Within ML-r2SCAN meta-GGA, the rhombohedral Pt3FeSm2(10-11) surface (R-3m) is found to have a work function φ of 2.99 eV.
C on Sb's site in Ba3Sr3Sb2N2 (P63/mmc) was studied in ML-r²SCAN+rVV10 with HSE06 band edges (remark: further charges may be stable), where its ε(+/0) − Ev equals 0.43 eV.
monoclinic Bi2Cs4S5 (Cm) was studied in ML-r²SCAN+rVV10, where its shear modulus G equals 6.3 GPa.
Within ML-r2SCAN meta-GGA, tetragonal TlPd5Se (P4/mmm) is found to have a shear modulus G of 33.9 GPa.
Within ML-r2SCAN meta-GGA, TiSb on Ga2AsP(001) is found to have an interface energy of 0.53 J/m2.
the Si0.21875Ge0.65625Sn0.125/Ge0.75Si0.25 interface, pseudomorphic on Ge(001) was studied in ML-HSE06 with spin–orbit coupling (remark: this method failed a lab check), where its valence band step from Si0.25Ge0.75 to Si0.21875Ge0.65625Sn0.125 equals 0.21 eV.
the VB2/Si(100) contact was studied in ML-r2SCAN meta-GGA, where its interface energy equals 1.78 J/m2.
Within ML-r2SCAN meta-GGA, Ir3V on amorphous HfO2 (remark: a learned potential made the glass; this method failed a lab check) is found to have an effective workfunction Φ_eff of 4.52 eV.
Within an ML model of the study of adsorption in HSE06 (starting from r²SCAN's structures), the hexagonal Mg5Ge(0001) surface (P-62m) is found to have a DFT-HSE06 adsorption energy of atomic hydrogen of -0.20 eV.
Within ML-r2SCAN meta-GGA, Tl3Cu/Al2O3 (remark: a learned potential made the glass; this method failed a lab check) is found to have an effective workfunction Φ_eff of 3.79 eV.
Within ML-r²SCAN+rVV10 with HSE06 band edges, Ir(001) bonded to NaTaO3(120) (orthorhombic perovskite type) is found to have a ΦBn of 0.86 eV.
HfAl3 on InAlAs2(110) was studied in ML-r²SCAN with HSE06 band edges (remark: this method failed a lab check), where its ΦBn equals 0.42 eV.